# Values estimated by a neural network for materials that may not exist (not calculations)

When the Y0.6Si0.4O1.7–Ge interface is calculated with ML-r2SCAN with hybrid band edges, after melting in r2SCAN (remark: this method failed a lab check), the conduction band offset (insulator minus the semiconductor) is 3.22 eV. When the Be0.6Nb0.4O1.6–monolayer MoS2 interface is calculated with ML-r2SCAN with hybrid band edges (remark: a learned potential made the glass; this method failed a lab check), the conduction band offset (insulator minus the semiconductor) is 1.26 eV. When the La0.6Al0.4O1.5–GaN interface is calculated with ML-r2SCAN with hybrid band edges (remark: a learned potential made the glass; this method failed a lab check), the conduction band offset (insulator minus the semiconductor) is 1.99 eV. When the Ga0.8Mg0.2O1.02N0.25–InP interface is calculated with ML-r2SCAN with hybrid band edges (remark: a learned potential made the glass; this method failed a lab check), the conduction band offset (insulator minus the semiconductor) is 0.70 eV. We ran ML-r2SCAN with hybrid band edges on the Nd2Hf2O7–4H-SiC interface (remark: a learned potential made the glass; this method failed a lab check; 4f levels left out) and found that its conduction band offset (insulator minus the semiconductor) is 0.41 eV. We ran ML-r2SCAN with hybrid band edges on the MgSnO3–Ge interface (remark: a learned potential made the glass; this method failed a lab check) and found that its conduction band offset (insulator minus the semiconductor) is 0.32 eV. We ran ML-r2SCAN with hybrid band edges on the Hf0.1Ge0.9O2–SiGe interface (remark: a learned potential made the glass; this method failed a lab check) and found that its conduction band offset (insulator minus the semiconductor) is 1.00 eV. When the Sc0.5Ti0.5O1.07N0.46–GaP interface is calculated with ML-r2SCAN with hybrid band edges (remark: a learned potential made the glass; this method failed a lab check), the conduction band offset (insulator minus the semiconductor) is 0.13 eV. We ran ML-r2SCAN with hybrid band edges on the Sr0.8Ta0.2O1.11N0.12–4H-SiC interface (remark: a learned potential made the glass; this method failed a lab check) and found that its conduction band offset (insulator minus the semiconductor) is -0.43 eV. When amorphous Be0.7Si0.3O1.65 on GaN is calculated with ML-r2SCAN with hybrid band edges (remark: a learned potential made the glass; this method failed a lab check), the conduction band offset (insulator minus the semiconductor) is 3.76 eV. When amorphous Hf0.5Y0.5O1.5N0.17 on Si is calculated with ML-r2SCAN with hybrid band edges (remark: a learned potential made the glass; this method failed a lab check), the conduction band offset (insulator minus the semiconductor) is 1.51 eV. When the Tb0.7Ba0.3O1.35–InGaAs2 interface is calculated with ML-r2SCAN with hybrid band edges (remark: a learned potential made the glass; this method failed a lab check; 4f levels left out), the conduction band offset (insulator minus the semiconductor) is 2.29 eV. When the Hf0.4Ge0.6O2–InGaAs2 interface is calculated with ML-r2SCAN with hybrid band edges (remark: a learned potential made the glass; this method failed a lab check), the conduction band offset (insulator minus the semiconductor) is 2.20 eV. We ran ML-r2SCAN with hybrid band edges on amorphous Dy2Si2O7 on monolayer MoSe2 (remark: a learned potential made the glass; this method failed a lab check; 4f levels left out) and found that its conduction band offset (insulator minus the semiconductor) is 2.52 eV. We ran ML-r2SCAN with hybrid band edges on the Sc0.6Y0.4O1.5–4H-SiC interface (remark: a learned potential made the glass; this method failed a lab check) and found that its conduction band offset (insulator minus the semiconductor) is 0.38 eV. We ran ML-r2SCAN with hybrid band edges on the Hf2N2O7–Si interface (remark: a learned potential made the glass; this method failed a lab check) and found that its conduction band offset (insulator minus the semiconductor) is 0.95 eV. We ran ML-r2SCAN with hybrid band edges on amorphous Hf0.8Y0.2O1.9 on GaN (remark: a learned potential made the glass; this method failed a lab check) and found that its conduction band offset (insulator minus the semiconductor) is 1.81 eV. When the NdTaO4–GaN interface is calculated with ML-r2SCAN with hybrid band edges (remark: a learned potential made the glass; this method failed a lab check; 4f levels left out), the conduction band offset (insulator minus the semiconductor) is 1.66 eV. We ran ML-r2SCAN with hybrid band edges on the Tb0.8Si0.2O1.6–4H-SiC interface (remark: a learned potential made the glass; this method failed a lab check; 4f levels left out) and found that its conduction band offset (insulator minus the semiconductor) is 0.65 eV. We ran ML-r2SCAN with hybrid band edges on the Ta2O5–Si interface (remark: a learned potential made the glass; this method failed a lab check) and found that its conduction band offset (insulator minus the semiconductor) is 0.63 eV. We ran ML-r2SCAN with hybrid band edges on the Tm2Si2O7–GaN interface (remark: a learned potential made the glass; this method failed a lab check; 4f levels left out) and found that its conduction band offset (insulator minus the semiconductor) is 2.82 eV. We ran ML-r2SCAN with hybrid band edges on the Sc0.7Al0.3O0.91N0.39–4H-SiC interface (remark: a learned potential made the glass; this method failed a lab check) and found that its conduction band offset (insulator minus the semiconductor) is 0.38 eV. We ran ML-r2SCAN with hybrid band edges on amorphous Ba0.5Zr0.5Te1.29N0.14 on GaN (remark: a learned potential made the glass; this method failed a lab check) and found that its conduction band offset (insulator minus the semiconductor) is 0.99 eV. We ran ML-r2SCAN with hybrid band edges on the Ge0.9Be0.1O1.9–GaN interface (remark: a learned potential made the glass; this method failed a lab check) and found that its conduction band offset (insulator minus the semiconductor) is 1.05 eV.